Estimates, from a fitted model

Columns: ML-estimated coefficient of thermal conductivity [W/(m K)]; ML-estimated enthalpy of formation ΔH_f [eV/atom]
Ni₂TeS₄ | 5.4 -0.34
orthorhombic TeFeGe (No. 61) | 5.0 -0.15
cubic LaSb₁₂Cr₄ (No. 204) | 1.8 -0.25
La₁.₅₂Y₀.₄₈O₃ | 3.7 -3.78
Li₃RuI₃Br₃ | 0.8 -1.05
DyNi₃.₉₂Ru₀.₀₈Ga | 15 -0.48
Rb₂Te₀.₉₅Se₀.₀₅Cl₆ | 0.59 -1.40
MgRhSb | 28 -0.58
Zr2B0.04N1.96O | 7.0 -2.42
Mg₀.₇₉Zn₀.₂₁Te | 3.8 -0.96
KC₆OF₅ | 1.6 -1.10
Zn₀.₈Fe₀.₂S | 4.5 -0.93
RhAsO₄ | 12 -1.19
RbTl₂I₃ | 0.31 -0.95
ErGa₂O₈SbSe₄ | 1.9 -1.66
CrAsSe3 | 2.0 -0.43